Estimates for ideal, clean interfaces

NbSe3(001) [P21/m]/BaTiO3(110) [P4mm] by surrogate r2SCAN+rVV10 (remark: this method failed a lab check: work of separation) -> ideal work of separation 0.64 J/m2
Fm-3m Ir(111) on I4/mcm W5Si3(100) by surrogate r2SCAN+rVV10 -> ideal work of separation 3.75 J/m2
NiSb(10-11) [P63/mmc]/Rb2S3(110) [Cmc21] by surrogate r2SCAN+rVV10 (remark: this method failed a lab check: work of separation) -> ideal work of separation 0.92 J/m2
RuSe2(100) [Pa-3]/Pb2ZrTiO6(110) [I4mm] [perovskite (100)] by surrogate r2SCAN+rVV10 -> ideal work of separation 0.79 J/m2
CaAg(111) [Cmcm]/Li(100) [Im-3m] by surrogate r2SCAN+rVV10 -> ideal work of separation 1.06 J/m2
LiCl(001) covered by Be(0001) by surrogate r2SCAN+rVV10 (remark: this method failed a lab check: a work of adhesion's change between two substrates) -> ideal work of separation 0.3 J/m2
W5Si3(100) [I4/mcm]/Ni3Si(100) [Pm-3m] by surrogate r2SCAN+rVV10 -> ideal work of separation 4.24 J/m2
Nb5Si3(101) [I4/mcm]/Hf2Te(100) [C2/m] by surrogate r2SCAN+rVV10 -> ideal work of separation 2.73 J/m2